Estimates, from a fitted model

For each compound: ML-estimated band gap [eV]; ML-estimated shear modulus μ [gigapascals]; ML-estimated CTE [10⁻⁶/K]; ML-estimated highest zone-center phonon frequency [cm⁻¹]
NiWS0.68O3.32: 2.13 55 9.1 859
tetragonal KB3As2S10 (I41/a): 2.78 10.0 23.2 816
YBi2FO4: 2.69 42.3 12.0 593
ScSeH0.05Cl0.95: 2.30 18.6 15.5 463
ZnIrF6: 2.28 17.5 19.6 643
Cs2HgPd0.2Co0.8Br6: 1.98 8.1 30.1 237
Ca10Ge16(Ga2S17)3: 2.98 20.0 11.5 453
Bi1.19Sb0.81Se2.73S0.27: 0.83 16.5 16.8 234
Eu2BaO4: 3.62 51 10.8 520
LiMnB14: 1.49 182 7.3 1088
Ba2AlSbSe5: 2.07 19.8 14.1 374
NbNaGe2.75Ti0.25O9: 3.91 37.8 5.4 992
MgIn1.98V0.02O4: 3.43 64 7.4 641
Al0.95Ga0.05As0.86Sb0.14: 1.83 40.1 4.4 390
Na0.54Li0.46ScSe2O6: 5.36 24.4 20.0 876
Cs2Nd3Rb9PdI24: 1.84 5.2 35.0 162